Estimates for ideal, clean interfaces

Cu₃Au(111)/B-terminated ScB₂(0001) by surrogate r²SCAN+rVV10 (remark: this method has passed no lab check, and failed one on pairs that react) -> work of separation 3.8 J m-2
Ir₂P(110) on a Cu₃Au(110) substrate by surrogate r²SCAN+rVV10 -> work of separation 3.5 J m-2
Au(001)/Ti-terminated Ti₂SnC(0001) by surrogate r²SCAN+rVV10 (remark: this method has passed no lab check, and failed one on pairs that react) -> work of separation 4.3 J m-2
P-4m2 InGaP2(100) [zincblende (110)] on I4/mmm Dy2O2Te(103) by surrogate r²SCAN+rVV10 -> work of separation 0.8 J m-2
Pm-3m LuMg(111) on P-31c Ti6O(0001) by surrogate r²SCAN+rVV10 -> work of separation 3 J m-2
ThGe(100) on a GaAs(100) substrate by surrogate r²SCAN+rVV10 (remark: this method failed a lab check: work of separation) -> work of separation 1.3 J m-2
WB₂(0001) on a CoGa(111) substrate by surrogate r²SCAN+rVV10 -> work of separation 5 J m-2
Cu(001)/NiSi(210) by surrogate r²SCAN+rVV10 (remark: this method has passed no lab check, and failed one on pairs that react) -> work of separation 3 J m-2
KCl(100) on a Mg₂Si(110) substrate by surrogate r²SCAN+rVV10 -> work of separation 0.4 J m-2
TlBr(100) on a BaSrTi₂O₆(110) [perovskite (100)] substrate by surrogate r²SCAN+rVV10 -> work of separation 0.5 J m-2
Cmcm YSi(111) on P-3m1 Ni2In3(10-10) by surrogate r²SCAN+rVV10 -> work of separation 2.4 J m-2
Fm-3m KCl(100) on P63/mmc K3Sb(0001) by surrogate r²SCAN+rVV10 -> work of separation 0.2 J m-2
P63/mmc V2AlC(0001) on Cmcm ScGe(001) by surrogate r²SCAN+rVV10 -> work of separation 3.4 J m-2
TlBr(110) on a trigonal Si₃N₄(101̄0) substrate by surrogate r²SCAN+rVV10 -> work of separation 1.4 J m-2
NbPd₃(112) on a CuGaSe₂(103) substrate by surrogate r²SCAN+rVV10 (remark: this method failed a lab check: work of separation) -> work of separation 2.2 J m-2
Pb(001)/polar orthorhombic hafnia-type HfO₂(100) by surrogate r²SCAN+rVV10 (remark: this method failed a lab check: a work of adhesion's change between two substrates) -> work of separation 0.4 J m-2